{"compound": "Ba9Nb7F53", "space_group": "P1", "method": "ML-r2SCAN", "shear modulus of elasticity [GPa]": 17.4}
{"compound": "C7H11O15S2Sc3", "space_group": "P-1", "method": "ML-r2SCAN", "shear modulus of elasticity [GPa]": 17.8}
{"compound": "Sc2WNi3", "space_group": "R-3m", "method": "ML-r2SCAN", "shear modulus of elasticity [GPa]": 69}
{"compound": "Mn2Pd6B", "space_group": "Fm-3m", "method": "ML-r2SCAN", "shear modulus of elasticity [GPa]": 53}
{"compound": "Ru(SCN)2", "space_group": "C2/m", "method": "ML-r2SCAN+U", "shear modulus of elasticity [GPa]": 15.0}
{"compound": "Bi32GeTe31", "space_group": "Cm", "method": "ML-r2SCAN", "shear modulus of elasticity [GPa]": 14.0}
{"compound": "La5Y3Zr33Zn3", "space_group": "Cmmm", "method": "ML-r2SCAN+rVV10", "shear modulus of elasticity [GPa]": 34.3}
{"compound": "Cd8Ir8S27", "space_group": "P-4m2", "method": "ML-r2SCAN", "shear modulus of elasticity [GPa]": 34.9}
{"compound": "SrCaAgF5", "space_group": "Immm", "method": "ML-r2SCAN", "shear modulus of elasticity [GPa]": 21.4}
{"compound": "Zr6Nb3Hf2P7", "space_group": "R-3m", "method": "ML-r2SCAN", "shear modulus of elasticity [GPa]": 88}
{"compound": "SnGeS", "space_group": "Pca21", "method": "ML-r2SCAN", "shear modulus of elasticity [GPa]": 21.3}
{"compound": "Rb3SnOF5", "space_group": "P21", "method": "ML-r2SCAN", "shear modulus of elasticity [GPa]": 13.1}
{"compound": "Gd2(CO3)3", "space_group": "P3m1", "method": "ML-r2SCAN+U", "shear modulus of elasticity [GPa]": 29.0}
{"compound": "Cs3Sr2F7", "space_group": "Pm-3", "method": "ML-r2SCAN", "shear modulus of elasticity [GPa]": 16.1}
{"compound": "GdPt4In", "space_group": "F-43m", "method": "ML-r2SCAN", "shear modulus of elasticity [GPa]": 58}
{"compound": "Cr2TiO8", "space_group": "C2/c", "method": "ML-r2SCAN+rVV10", "shear modulus of elasticity [GPa]": 21.1}